# ML estimates for materials that may not exist (not first-principles results)

| Compound | Space group | Theory | Remark | Estimated bandgap energy [eV] |
|---|---|---|---|---|
| Nd2TiNi3O8 | P6_3/mmc, no. 194 | ML-r2SCAN+rVV10 | 4f levels left out | 1.2 |